amorphous Mg₀.₄₃Al₀.₄Ti₀.₁₇O₁.₃₇ | ML-r2SCAN with HSE06's shift (remark: a learned potential made the glass; this method failed a lab check) | estimated Tauc band gap: 4.59 eV
amorphous Ti₀.₅₇W₀.₄₃O₂.₄₃ | ML-r2SCAN with HSE06's shift (remark: a learned potential made the glass; this method failed a lab check) | estimated Tauc band gap: 4.00 eV
amorphous Se₀.₈₅As₀.₁₅ | ML-r2SCAN with HSE06's shift (remark: a learned potential made the glass; this method failed a lab check) | estimated Tauc band gap: 1.48 eV
amorphous La₀.₇₆Si₀.₁₆Zr₀.₀₈O₁.₆₂ | ML-r2SCAN with HSE06's shift (remark: a learned potential made the glass; this method failed a lab check) | estimated Tauc band gap: 5.26 eV
amorphous Si86Y9Ca5 oxynitride with 59% N | ML-r2SCAN with HSE06's shift (remark: a learned potential made the glass; this method failed a lab check) | estimated Tauc band gap: 4.72 eV
amorphous In14Hf32Te34Se20 | ML-r2SCAN with HSE06's shift (remark: a learned potential made the glass; this method failed a lab check) | estimated Tauc band gap: 1.55 eV
amorphous Hf75Al11Fe9P5 oxide | ML-r2SCAN with HSE06's shift (remark: a learned potential made the glass; this method failed a lab check) | estimated Tauc band gap: 4.76 eV
amorphous Zn71Ag21Si8 oxide | ML-r2SCAN with HSE06's shift (remark: a learned potential made the glass; this method failed a lab check) | estimated Tauc band gap: 2.13 eV
amorphous Te₀.₇S₀.₂₁Ga₀.₀₉ | ML-r2SCAN with HSE06's shift (remark: a learned potential made the glass; this method failed a lab check) | estimated Tauc band gap: 0.58 eV
amorphous Ge₀.₄₁Y₀.₃₇Zn₀.₂₂O₁.₅₉ | ML-r2SCAN with HSE06's shift (remark: a learned potential made the glass; this method failed a lab check) | estimated Tauc band gap: 4.35 eV
amorphous Si₀.₆₆Zr₀.₁₉Te₀.₁₅O₂ | ML-r2SCAN with HSE06's shift (remark: a learned potential made the glass; this method failed a lab check) | estimated Tauc band gap: 4.86 eV
amorphous Ti₀.₅₆Al₀.₃₄Hf₀.₁O₁.₈₃ | ML-r2SCAN with HSE06's shift (remark: a learned potential made the glass; this method failed a lab check) | estimated Tauc band gap: 4.16 eV